# Predictions of a model fitted to DFT for materials that may not exist (not simulated directly)

According to ML-r²SCAN, LaReOsSi2 (space group I-4m2) has an interband ε2 (1.5 eV) of 16. At the ML-r²SCAN level, HfPd2Ba2 (space group Pmmn) shows an interband ε2 (1.5 eV) of 17. At the ML-r²SCAN level, Mg6La5Ag (space group Cmmm, No. 65) shows an interband ε2 (1.5 eV) of 30. According to ML-r²SCAN, YGa3 (space group R-3m, No. 166) has an interband ε2 (1.5 eV) of 47. At the ML-r²SCAN level, Ta2Sn (space group I4/mcm, No. 140) shows an interband ε2 (1.5 eV) of 23. According to ML-r²SCAN, Mg2Co3Ir (space group R-3m) has an interband ε2 (1.5 eV) of 28. According to ML-r²SCAN, Ca2MgAg3 (space group P63/mmc, No. 194) has an interband ε2 (1.5 eV) of 12. According to ML-r²SCAN, CeAl3 (space group P4332) has an interband ε2 (1.5 eV) of 32. According to ML-r²SCAN, Ta3MnRu2 (space group P4/mmm, No. 123) has an interband ε2 (1.5 eV) of 23. According to ML-r²SCAN, YPd3Sb (space group Imma, No. 74) has an interband ε2 (1.5 eV) of 24. At the ML-r²SCAN level, Mn2Pt3Ir3 (space group Pm, No. 6) shows an interband ε2 (1.5 eV) of 40. According to ML-r²SCAN, SrMg2In2Cu2Ru2Rh (space group P-3m1, No. 164) has an interband ε2 (1.5 eV) of 21.